# Predictions of a model fitted to DFT for possibly hypothetical materials

Task: estimate the ML-r²SCAN with HSE06 band edges result for N on O's site in Pb2ZrTiO6 [R3m] (in the growth that favours it most) (remark: further charges may be stable).
Answer: E_f(q = -1, EF = E_VBM) 4.63 eV

Q: What does ML-r2SCAN give for Sn3Pd2CoMg3 [P-62m]?
A: The formation energy with SOC is -0.34 eV atom⁻¹.

Task: estimate the ML-r²SCAN+U result for Sn8NbFe3 [P2].
Answer: volume per atom 21.4 Å^3/atom

Q: What does ML-r²SCAN+rVV10 give for amorphous Ta2O5-ZnO (molar ratio 78.6:21.4) (remark: a learned potential made the glass)?
A: The mean bond length is 1.963 angstrom.

Q: What does ML-r²SCAN+rVV10 shifted to the HSE06 gap give for Rb2ClF [P4/nmm]?
A: The direct absorption onset at α = 10 μm⁻¹ is 7.36 eV.

Task: estimate the ML-r²SCAN+rVV10 result for amorphous Hf56Si23Sr21 oxide (remark: a learned potential made the glass).
Answer: average coordination number of the cations 5.85

Q: What does ML-r2SCAN give for GaY4B [P4/mcc]?
A: The minimum Drude plasma frequency over polarization directions is 1.75 eV.

Q: What does ML-r2SCAN give for Mg2V5B2C [R-3m]?
A: The volume per atom is 12.2 Å^3/atom.

Task: estimate the ML-r2SCAN result for an Y7HoO12(010) slab [C2/c] (from the bulk band edges) (remark: 4f levels left out).
Answer: CBM depth below vacuum 0.77 eV

Task: estimate the ML-r2SCAN result for Sn15PtTe8S8 [P1].
Answer: volume per atom 29.2 Å^3/atom

Task: estimate the ML-r2SCAN result for Pd15V6Al2ZrY4 [P-6].
Answer: real permittivity ε′ at 633 nm -2.0

Q: What does ML-r²SCAN shifted to the HSE06 gap + SOC give for Cs2TlKBr6 [R3]?
A: The direct absorption onset at α = 10 μm⁻¹ is 3.02 eV.